Ba2 Ge1 In1 N1 (P21/m, no. 11), Ge vacancy
functional: ML-r²SCAN+rVV10 with HSE06 band edges
remark: further charges may be stable
transition level ε(1+/0) measured from the VBM: 0.33 eV

fingerite (Cu11V6O26), Au-on-Cu substitution
functional: ML-r²SCAN with HSE06 band edges
remark: further charges may be stable
transition level ε(1+/0) measured from the VBM: 1.22 eV